Learned estimates of DFT results for real and hypothetical materials:

When the (110) face of CdGaF5 (C2/c, no. 15) (from the bulk band edges) is calculated with ML-HSE, the ionization potential is 10.90 eV.